compound  space group  method  upper limit of the phonon spectrum [cm-1]
BInF6  R-3  ML-r²SCAN  1142
tetragonal Li2SrF4  I-4  ML-r²SCAN+rVV10  599
MgSeO4  I41/a  ML-r²SCAN  951
cubic Rb2TeI6  Fm-3m  ML-r²SCAN+rVV10  179
rhombohedral Eu6Be9Zn3Ni2O40  R3  ML-r²SCAN+U  1180
TiPdGe  P-62m  ML-r²SCAN  287
cubic Be3Mn4Mo3O12S  P-43n  ML-r²SCAN+U  874
trigonal SrCo2Br6  P-31m  ML-r²SCAN+U  219
triclinic MgC12S4H8Se2Cl2  P-1  ML-r²SCAN+rVV10  3005
hexagonal NiZn2Te2  P-6m2  ML-r²SCAN  224
hexagonal ZrNH  P6_3  ML-r²SCAN  1546
trigonal CdAsP2Se6  P-31c  ML-r²SCAN+rVV10  488
tetragonal AgAlSiSe4  I-4  ML-r²SCAN+rVV10  447
Ba3Bi3Se6I2F  P21  ML-r²SCAN+rVV10  296
La4Sn3  I41/amd  ML-r²SCAN+rVV10  151
orthorhombic SnICl  Pnma  ML-r²SCAN+rVV10  236
Ag2RhInS4  I-42m  ML-r²SCAN  360
triclinic BaAsO3  P1  ML-r²SCAN+U  875
orthorhombic Ca3CoN3  Cmcm  ML-r²SCAN  759
MnCdSn  F-43m  ML-r²SCAN  185
Na2MnSiO4  Pc  ML-r²SCAN+U  991
triclinic La3GdBeS7  P1  ML-r²SCAN  524
monoclinic Sr3TiV2O9  C2  ML-r²SCAN+U  847
tetragonal PrS2B2C  I4/mmm  ML-r²SCAN  1253